compound & space group & theory & D$_{calc}$ [g/cm^3] \\
\hline
Hf$_{2}$TeS$_{6}$ & C2/m & ML-r²SCAN+rVV10 & 5.28 \\
La$_{4}$Sc$_{6}$RhSe$_{4}$S$_{2}$ & Pm & ML-r²SCAN+rVV10 & 5.56 \\
FrBiSe2 & I4/mmm & ML-r²SCAN+rVV10 & 6.75 \\
Al$_{3}$Fe$_{5}$SiOsW & P$\bar{6}$m2 & ML-DFT-r2SCAN & 9.05 \\
Y$_{4}$B$_{6}$Mo$_{3}$O$_{24}$ & P2 & ML-DFT-r2SCAN & 4.13 \\
KLa$_{6}$P$_{3}$S$_{4}$I$_{14}$ & Pnma & ML-r²SCAN+rVV10 & 4.62 \\
Sc4MoTc5 & P4/mmm & ML-DFT-r2SCAN & 7.68 \\
Al$_{3}$Zn$_{3}$Co$_{2}$Ir$_{3}$Ru & Imm2 & ML-DFT-r2SCAN & 11.4 \\
Sr$_{3}$Fe$_{2}$Sn$_{4}$ & C2/m & ML-DFT-r2SCAN & 5.56 \\
Pd$_{8}$Ge$_{2}$Sn & C2/m & ML-DFT-r2SCAN & 10.8 \\
LaYRh$_{16}$ & Cmmm & ML-DFT-r2SCAN & 11.2 \\
Sr$_{2}$Rh$_{12}$Si$_{7}$ & P$\bar{3}$ & ML-DFT-r2SCAN & 8.36 \\